Surrogate-model predictions

| formula | theory | work of separation [J/m²] |
|---|---|---|
| silica(001) (P41212)/zirconium germanate (001) interface | ML-estimated r2SCAN+rVV10 | 2.73 |
| NdPt2(110)/HfMo2(110) interface | ML-estimated r2SCAN+rVV10 | 4.77 |
| chromium aluminum carbide (0001)/BaAg2(011) interface | ML-estimated r2SCAN+rVV10 | 2.13 |
| Immm V3B4(001) on Pm-3m YPd3(100) | ML-estimated r2SCAN+rVV10 | 5.17 |